Crystal, Symmetry, Case, Functional, Remark, Result
RuIr2B3, P-62m, "Ru and B on each other's sites, charge: 0", ML-DFT-r2SCAN, -, formation energy of a close antisite pair 3.17 eV
Ru(0001) on Li2SiO3(100) (lithium metasilicate structure), -, -, ML-r2SCAN+rVV10 with HSE06 band edges, -, φ_Bn 3.27 eV
NiZr2P2, "P63/mmc, hexagonal", -, ML-DFT-r2SCAN, -, B_0 168 GPa
ScYGe3O9, "P-1, triclinic", Ce at the Y position (Ce_Y), ML-r2SCAN with HSE06 band edges, further charges may be stable, (+/0) thermodynamic transition level above the valence band edge 3.06 eV
PrOs2B2, Fddd, "B migration by the vacancy mechanism, path: the easiest", ML-r2SCAN on a learned potential's paths, -, migration energy barrier 3.22 eV
TcSeS3Cl, "P-1, triclinic", -, ML-r2SCAN+rVV10, -, electron effective mass m* 1.70 m_e
monolayer SnS on NbC(100), -, -, ML-r2SCAN+rVV10 with HSE06 band edges, this method failed a lab check, φ_Bn 0.60 eV
Sn2GaLiO6, "P4/mnc, tetragonal", -, ML-DFT-r2SCAN, -, static ε_r 13.7
Ba4Sb2O, I4/mmm, (116) surface, ML-r2SCAN+rVV10, -, surface energy σ 0.64 J/m2
(001) LiCuRh2 surface, "I4/mmm, tetragonal", -, ML-DFT-r2SCAN, -, work function Φ 3.67 eV
ZrY2Cs2S6, "C2/m, monoclinic", -, ML-r2SCAN+rVV10, -, modulus of elasticity in shear 22.6 GPa
R-3c InBO3(10-14) on P-62m CaAgAs(10-10), -, -, ML-r2SCAN+rVV10, this method failed a lab check, interfacial work of separation 1.44 J/m2
ZrBe2Ba2O6, "C2, monoclinic", -, ML-DFT-r2SCAN, -, effective mass (holes) 2.75 m_e
(0001) InScEr surface, "P63/mmc, hexagonal", -, ML-DFT-r2SCAN, -, surface energy σ 1.27 J/m2
Bi10Sn4Cd2Mg3Ca3, "P4/mmm, tetragonal", -, ML-r2SCAN+rVV10, -, ω_p 3.98 eV
(12-1) SrCaGe surface, "P21/m, monoclinic", -, ML-r2SCAN+rVV10, -, surface energy σ 0.75 J/m2